{"compound": "La2N(0001) surface", "space_group": "R-3m", "method": "ML-r2SCAN meta-GGA", "specific surface energy [J/m^2]": 0.61}
{"compound": "Li31BiO8Cl16", "space_group": "P4mm", "method": "ML-HSE06 hybrid DFT", "predicted band gap Eg [eV]": 2.73}
{"compound": "Al0.875In0.125As/ZnTe0.1875Se0.8125 heterojunction, pseudomorphic on Ge(110)", "method": "ML-HSE06+SOC", "remark": "this method failed a lab check", "conduction band offset of ZnSe0.8125Te0.1875 with respect to In0.125Al0.875As [eV]": -0.07}
{"compound": "Zr6FeAl2/Ge(111) stack", "method": "ML-r²SCAN with HSE06 band edges", "remark": "this method failed a lab check", "n-type SBH [eV]": 0.47}
{"compound": "V4NiMnO12(111) surface", "space_group": "C2", "system": "from the bulk band edges", "method": "ML-r²SCAN+U", "E_vac − E_VBM [eV]": 7.42}
{"compound": "ScCuLa2O6", "space_group": "P21/c", "method": "ML-r²SCAN+rVV10", "CBM effective mass [mₑ]": 3.6}
{"compound": "Cs2Ni2PtSe4", "space_group": "Fmmm", "method": "ML-r²SCAN+rVV10", "K0 [GPa]": 29.2}
{"compound": "RuTi3O8", "space_group": "Immm", "method": "ML-HSE06 hybrid DFT", "high-frequency dielectric constant": 6.76}
{"compound": "HgSr15O16", "space_group": "Im-3m", "method": "ML-r2SCAN meta-GGA", "predicted band gap Eg [eV]": 2.51}
{"compound": "Zn4V3PtY2", "space_group": "P-4m2", "method": "ML-r2SCAN meta-GGA", "ωp [eV]": 2.07}
{"compound": "scandium in ruthenium at 700 K", "method": "ML-r2SCAN meta-GGA", "segregation free energy at grain boundaries (ΔF_seg) [eV]": -0.55}
{"compound": "glassy N0.45Si0.37C0.18 (density 2.741 g/cm³)", "method": "ML-r²SCAN+rVV10", "remark": "a learned potential made the glass", "ΔEf [eV per atom]": -0.65}